Formula & Symmetry & Case & Method & Remark & Result \\
\hline
Na2KTlCl6 & R3 & - & ML-r2SCAN+rVV10 shifted to the HSE06 gap & - & refractive index for 589 nm light polarised normal to the c axis 1.76 \\
Ag2CdSiTe3Se & Cm & - & ML-r2SCAN+rVV10 and r2SCAN & - & highest piezoelectric d constant for shear deformation 11.8 pC/N \\
lanthanum phosphate & I-4 & Cu$_{\mathrm{O}}$ center, at the chemical potential limit most favorable to the defect & ML-r2SCAN with HSE06 band edges & further charges may be stable & formation energy in the -1 charge state with the Fermi level at the valence band maximum 6.89 eV \\
V5Zn4Cr15In12Mo4 & P21/c & - & ML-r2SCAN & - & electronic density of states at the Fermi level N(E$_{F}$) 0.412 per eV per atom \\